ML-r2SCAN+rVV10 with HSE06 band edges predicts that a vacant mercury site (Va_Hg) in Cd3HgTe4 (space group I-42m, No. 121) (growth conditions giving the lowest defect formation energy) (remark: further charges may be stable) has a formation energy with Fermi level in mid gap of 1.22 eV.
ML-r2SCAN with HSE06 band edges gives a vacant lead site (Va_Pb) in Ti4ZrPb5O15 (space group Cmm2, No. 35) (growth conditions giving the lowest defect formation energy) (remark: further charges may be stable) a formation energy with Fermi level in mid gap of 0.30 eV.
an ML model of the study of a defect (r2SCAN, against HSE06's band edges, with one trapped carrier's self-interaction removed) gives aluminum at the silicon position (Al_Si) in MgSm2SiO6 (space group P2_1/c, No. 14) (remark: further charges may be stable) a defect's formation energy in mid-gap, under the growth that favours it of -1.32 eV.
ML-r2SCAN with HSE06 band edges predicts that a germanium-on-beryllium antisite (Ge_Be) in BeNi2GeS4 (space group I-4, No. 82) (growth conditions giving the lowest defect formation energy) (remark: further charges may be stable) has a formation energy with Fermi level in mid gap of 1.12 eV.
ML-r2SCAN with HSE06 band edges predicts that a silicon-on-thallium antisite (Si_Tl) in TlSbSiO5 (space group R-3, No. 148) (growth conditions giving the lowest defect formation energy) (remark: further charges may be stable) has a formation energy with Fermi level in mid gap of 4.00 eV.
ML-r2SCAN with HSE06 band edges gives chlorine at the oxygen position (Cl_O) in Bi2CaO4 (space group C2/m, No. 12) (growth conditions giving the lowest defect formation energy) (remark: further charges may be stable) a formation energy with Fermi level in mid gap of 0.75 eV.
ML-r2SCAN with HSE06 band edges gives a vacant oxygen site (Va_O) in NaRa2Si3O9H (space group P-1, No. 2) (growth conditions giving the lowest defect formation energy) (remark: further charges may be stable) a formation energy with Fermi level in mid gap of 2.59 eV.
ML-r2SCAN with HSE06 band edges predicts that iodine at the selenium position (I_Se) in Th2Se5 (space group Pbcn, No. 60) (growth conditions giving the lowest defect formation energy) (remark: further charges may be stable) has a formation energy with Fermi level in mid gap of 2.10 eV.